Output of a DFT surrogate for materials that may not exist

Within ML-r2SCAN+SOC, TlZnSiO3F (R3, rhombohedral) is found to have a r2SCAN gap with the coupling of 4.01 eV.
Al2Ga3As3S3 (Pmm2, orthorhombic) was studied in ML-r2SCAN shifted to the HSE06 gap, where its direct absorption at 589 nm equals 0.1 per μm.
P-6m2 WN(10-10) on top of C2/m Ga2O3(100) was studied in ML-r2SCAN+rVV10, where its interface dipole equals 0.56 eV.
Ru5Ti2ScAs2 (Cmmm, orthorhombic) was studied in ML-DFT-r2SCAN, where its interband ε2 (1.5 eV) equals 25.7.
Within ML-DFT-r2SCAN, Tl4Li3 (I4/mmm) (remark: probably metallic, and in good metals electrons carry most of the heat) is found to have a minimum lattice thermal conductivity of 0.320 W/(m K).
Be4Mn3CaO12 (P-42m, tetragonal) was studied in ML-r2SCAN+U, where its spin polarisation of current equals 95 %.
Within ML-DFT-r2SCAN, Rh3CoFe2Se12 (C2/m, monoclinic) is found to have a Poisson ratio of 0.274.
Ag2ZnSiTe2S2 (C2) was studied in ML-r2SCAN+rVV10 shifted to the HSE06 gap, where its birefringence at 589 nm equals 0.229.